Learned estimates of DFT results for known or invented materials (not calculations).

Calculations on melt-quenched amorphous Sb28Ge22Se50 with ML-DFT (r2SCAN) (remark: a learned potential made the glass) yield a static relative permittivity of 22.6. With ML-DFT (r2SCAN), we obtain for SrZnCuSnGeAs (space group I4/mmm) a bulk resistivity at room temperature of 35.9 uOhm cm. With ML-r2SCAN+rVV10, we obtain for Cs2ZnBe11NiSc12Te12 (space group P1, triclinic) a modulus of rigidity of 25.1 GPa. Calculations on c-BN(110) contacted by Ag3Sb with ML-r2SCAN with HSE06 band edges (remark: this method failed a lab check) yield a ΦBn of 2.23 eV.